Y6WO12 in R-3, at 300 K | ML-r²SCAN | κ_L (isotopically pure): 4.7 W/mK
amorphous Al2O3-La2O3-Li2O (molar ratio 39:35:26) | ML-r²SCAN (remark: a learned potential made the glass) | static dielectric constant ε_0: 15.1
La4Si4Ir4Au in C2/m, monoclinic | ML-r²SCAN | electron-phonon resistivity at 300 K: 90 μΩ cm
LiInMo3O8 in P3m1, trigonal, cobalt at the lithium position | ML-DD-RSH-CAM (remark: further charges may be stable) | E(+1/0) - E_VBM: 2.66 eV
SrYMgTaO6 in Pc, (010) surface, from the bulk band edges | ML-r²SCAN | IP: 6.92 eV
ZrRh3 in P63/mmc, hexagonal, interchange of one Rh atom and one Zr atom, charge: 0 | ML-r²SCAN | total energy change on exchanging the positions of two nearby atoms: 2.43 eV
amorphous Ag50Ge45Sb5 | ML-r²SCAN with HSE06's shift (remark: a learned potential made the glass; this method failed a lab check) | estimated Tauc bandgap E_g: 0.80 eV
LiCu3BeSn2SeO6 (010) surface in Cc, monoclinic | ML-r²SCAN | IP: 4.98 eV